compound & functional & remark & electron barrier height [eV] \\
\hline
RhPb on O-terminated diamond(001) & ML-r²SCAN with HSE06 band edges & this method failed a lab check & 3.0 \\
CuZn on ZnSe(001) & ML-r²SCAN with HSE06 band edges & this method failed a lab check & 1.0 \\
scandium monogermanide on germanium(001) & ML-r²SCAN with HSE06 band edges & this method failed a lab check & 0.4 \\
Pt₃Sn on cadmium telluride (110) & ML-r²SCAN with HSE06 band edges & this method failed a lab check & 0.3 \\